Surrogate-model predictions

Bi₂Ir₂O₇(100) on HoHg(100) | estimated r²SCAN+rVV10 | W_sep 4.89 J/m^2